Properties predicted by machine learning for possibly hypothetical materials (not calculations)

formula & method & remark & interfacial work of separation [J/m^2] \\
\hline
orthorhombic InGaN$_2$ (100) [wurtzite (11-20)] covered by cubic AcH$_2$ (111), fit 3 & ML-r2SCAN+rVV10 & this method failed a lab check & 2.0 \\
trigonal Ge$_2$As$_2$Te$_5$ (0001) covered by hexagonal Nb$_5$N$_6$ (0001) & ML-r2SCAN+rVV10 & this method failed a lab check & 1.4 \\
cubic Si (100) covered by NaCl-type NdTe (100) & ML-r2SCAN+rVV10 & this method failed a lab check & 1.5 \\
rhombohedral Al$_2$O$_3$ (01$\bar{1}$2) covered by tetragonal YSi$_2$ (001), fit 2 & ML-r2SCAN+rVV10 & this method failed a lab check & 0.9 \\
tetragonal MgF$_2$ (110) covered by cubic Li$_3$Sb (111) & ML-r2SCAN+rVV10 & this method failed a lab check & 0.6 \\
rhombohedral B$_6$As (01$\bar{1}$2) covered by rhombohedral RbTbSe$_2$ (10$\bar{1}$4) & ML-r2SCAN+rVV10 & this method failed a lab check & 1.0 \\
tetragonal BaWO$_4$ (001) covered by orthorhombic CaNb$_2$O$_4$ (100) & ML-r2SCAN+rVV10 & this method failed a lab check & 1.0 \\
cubic Cu$_3$Au (110) covered by bcc Li (110) & ML-r2SCAN+rVV10 & this method failed a lab check & 2.4 \\
hexagonal ScTe (10$\bar{1}$0) covered by cubic GaSb (110) & ML-r2SCAN+rVV10 & this method failed a lab check & 0.6 \\
Fm-3m NaBr(100) on Cc Cu2GeSe3(010) & ML-r2SCAN+rVV10 & this method failed a lab check & 0.2 \\
monoclinic Y$_2$GeO$_5$ (10$\bar{1}$) covered by cubic ScPt$_3$ (100) & ML-r2SCAN+rVV10 & this method failed a lab check & 1.6 \\
orthorhombic Ca$_3$VN$_3$ (100) covered by cubic BaS (100) & ML-r2SCAN+rVV10 & this method failed a lab check & 0.7 \\
SnSe (010) [Cmcm] covered by tetragonal Sn (110) & ML-r2SCAN+rVV10 & this method failed a lab check & 0.5 \\
tetragonal Mn$_2$Au (001) covered by cubic AlAs (110) & ML-r2SCAN+rVV10 & this method failed a lab check & 1.8 \\
monoclinic Ga$_2$O$_3$ (100) covered by hexagonal PdTe (10$\bar{1}$0), fit 2 & ML-r2SCAN+rVV10 & this method failed a lab check & 0.3 \\
hexagonal Hf$_5$Si$_3$ (10$\bar{1}$0) covered by marcasite-type NiSb$_2$ (010) & ML-r2SCAN+rVV10 & this method failed a lab check & 2.8 \\
cubic BN (100) covered by tetragonal HgCdTe$_2$ (100) [zincblende (110)] & ML-r2SCAN+rVV10 & this method failed a lab check & 0.7 \\
Pm-3n Nb3Au(100) on R-3c LaAlO3(01-12), fit 3 & ML-r2SCAN+rVV10 & this method failed a lab check & 2.2 \\
P63/mmc Dy(0001) on C2/c SrAl4O7(100) & ML-r2SCAN+rVV10 & this method failed a lab check & 1.5 \\
cubic CsCl (110) covered by rhombohedral B (11$\bar{2}$0) & ML-r2SCAN+rVV10 & this method failed a lab check & 0.8 \\
orthorhombic InVO$_4$ (010) covered by orthorhombic Ba$_2$ZnAs$_2$ (110) & ML-r2SCAN+rVV10 & this method failed a lab check & 1.2 \\
orthorhombic SrSnO$_3$ (010) covered by antiperovskite Ti$_3$InN (110) & ML-r2SCAN+rVV10 & this method failed a lab check & 4.6 \\
GaSe (0001) [P6$_3$/mmc] covered by hexagonal Cd (0001) & ML-r2SCAN+rVV10 & this method failed a lab check & 0.3 \\
cubic TiC (100) covered by hexagonal PtSb (10$\bar{1}$0) & ML-r2SCAN+rVV10 & this method failed a lab check & 1.2 \\